- Sr3P6O6N8 [P-3], interstitial H, in the growth that favours it most: ML-r2SCAN with HSE06 band edges (remark: further charges may be stable) defect formation energy E^f for a mid-gap Fermi level 1.74 eV
- 1L-SnO on an In(101) electrode: ML-r2SCAN+rVV10 with HSE06 band edges (remark: this method failed a lab check) n-SBH 1.57 eV
- β-Al0.25In0.5Ga1.25O3/β-Al1.5Ga0.5O3 heterojunction, coherently strained to (010)-oriented β-Ga2S3: an ML model of a dielectric-dependent hybrid + SOC (remark: this method failed a lab check) electron barrier from β-Al0.25In0.5Ga1.25O3 into β-Al1.5Ga0.5O3 1.73 eV
- WNiSc(11-21) [P-62m]: ML-DFT (r2SCAN) H adsorption energy (r2SCAN) -1.17 eV